ML-r2SCAN gives Ba2 Cu1 Ho4 Mg1 O10 [C2/c] a CBM effective mass of 20.0 mₑ.
ML-r2SCAN predicts that Ca2 Mg3 N15 Re5 [C2/c] has a CBM effective mass of 2.9 mₑ.
ML-r2SCAN predicts that Mn1 S4 Zn3 [P2/c] has a CBM effective mass of 0.47 mₑ.
ML-r²SCAN+rVV10 predicts that As6 Ca1 O25 Ra7 Si1 [P-1] has a CBM effective mass of 0.45 mₑ.
ML-r²SCAN+rVV10 predicts that Be1 Ca1 S6 Si2 [P4/nbm] has a CBM effective mass of 0.72 mₑ.
ML-r2SCAN gives Ag1 Cs1 F5 [Immm] a CBM effective mass of 0.48 mₑ.
ML-r2SCAN predicts that Al1 Co1 Dy3 S7 [Cm] has a CBM effective mass of 9.1 mₑ.
ML-r2SCAN gives As4 Bi2 Na1 O14 Rb1 [P4/mbm] a CBM effective mass of 0.70 mₑ.